# Output of a DFT surrogate (not calculations)

Crystal	Space group	System	Functional	Remark	Result
C7H7Cl2N	Fmm2, no. 42	-	ML-r2SCAN+rVV10	-	predicted bandgap energy 3.4 eV
Ca6Pt5	C2/m	-	ML-DFT-r2SCAN	-	bulk modulus B 57 GPa
TaB2(0001) on a GaSe(0001) (P6_3/mmc) substrate	-	-	ML-r2SCAN+rVV10 with HSE06 band edges	this method failed a lab check	Schottky barrier Φn 1.1 eV
LiSeH·H2O	C2/m	-	ML-r2SCAN+rVV10	-	shear modulus μ 7 GPa
Fe9Si12B3O40NH8	P1, no. 1	-	ML-r2SCAN+U	-	hole eff. mass 37 mₑ
CdZn3Se4	Pnma	at 300 K	ML-r2SCAN+rVV10	-	lattice thermal conductivity κl in the absence of isotopic disorder 6 W/(m K)
Mg3NiO4(110) slab	Im-3m, no. 229	from the bulk band edges	ML-DFT-r2SCAN	-	valence band maximum below the vacuum level 5.1 eV
amorphous Si63Sr37 oxide	-	-	ML-DFT-r2SCAN	a learned potential made the glass	predicted E_gap (incl. tail states) 4.3 eV
Zn3Te2S	Cc, no. 9	-	ML-DFT-r2SCAN	-	isotope-pure κph at T = 300 K, averaged over directions (BTE, r2SCAN) 11 W/(m K)
Hf3TaOs2N	Fd-3m	(211) surface	ML-DFT-r2SCAN	-	surface energy 2.8 J/m^2
amorphous Si0.91Ca0.09O0.55N0.9	-	-	ML-r2SCAN+rVV10	a learned potential made the glass	E 170 GPa
NiAl(110)/ζ-Fe2N-type W2C(111) stack	-	-	ML-r2SCAN+rVV10	this method failed a lab check	reversible work per unit area to separate the interface into two free surfaces 3.1 J/m^2
Sr3Tb2Si3O12	Ia-3d, no. 230	-	ML-r2SCAN+rVV10	4f levels left out	predicted bandgap energy 4.5 eV
Sr2Pd2Bi3	Cmcm, no. 63	-	ML-DFT-r2SCAN	without LO-TO splitting	highest-frequency Γ mode without LO–TO splitting 158 cm-1
amorphous Si0.74Al0.18P0.08ON0.64	-	-	ML-r2SCAN+rVV10	a learned potential made the glass	mass density (ρ) 2.7 g/cm3
SrTi2Ta4N10	Cm, no. 8	-	ML-DFT-r2SCAN	-	ΔEf -1.4 eV/atom
C14H12CoZr2O10	P-1	-	ML-DFT-HSE06	-	predicted bandgap energy 3.7 eV
Na3AuRu4O12	R3, no. 146	-	ML-r2SCANh	-	electronic contribution to the dielectric constant 11
TmNiSb(110) on a KH(100) substrate	-	-	ML-r2SCAN+rVV10 with HSE06 band edges	4f levels left out	Ev(TmNiSb) - Ev(KH) 3.7 eV
potassium tetrahydrogallate	I4_1/a, no. 88	-	ML-optB86b-vdW	-	predicted bandgap energy 4.7 eV
NaTl2Sr(BO3)3(01-12) slab	R3, no. 146	-	ML-DFT-r2SCAN	-	valence band maximum below the vacuum level 6.1 eV
BaCu2S2	Pnma	Ba on Cu's site	ML-r2SCAN with HSE06 band edges	further charges may be stable	(0/+) charge transition level above the VBM 2.0 eV
K2TeSe3	P21/c	-	ML-r2SCAN+rVV10	-	shear modulus μ 7 GPa
BaSrHf4Mn2S12	C2/m, no. 12	-	ML-r2SCAN+rVV10	-	electron effective mass m* 0.8 mₑ
bilayer of TaReTe4	-	-	ML-r2SCAN+rVV10	this method failed a lab check	energy per unit area required to separate the layers 0.35 J/m^2
La2Gd4Np2Te3O23	P2_1/c, no. 14	-	ML-DFT-r2SCAN	-	shear modulus μ 61 GPa
amorphous Co76B20W4	-	-	ML-DFT-r2SCAN	a learned potential made the glass	formation energy E_f 0.1 eV/atom
amorphous Sn54Al19Cu17Nb10 oxide	-	-	ML-DFT-r2SCAN	a learned potential made the glass	ε(0) 14
SrCuGa	C2/m, no. 12	-	ML-DFT-r2SCAN	-	ΔEf -0.3 eV/atom
Ni2CrO6	P-1, no. 2	300 K	ML-r2SCAN+rVV10	-	lattice thermal conductivity κl in the absence of isotopic disorder 15 W/(m K)
TiZnAl2(001) slab	P4/mmm, no. 123	-	ML-DFT-r2SCAN	-	adsorption energy of NH3 calculated with the r²SCAN functional -0.9 eV
body-centered cubic niobium metal	-	single tantalum impurity atom	ML-DFT-r2SCAN	-	solution enthalpy referenced to the pure solute element 0.0 eV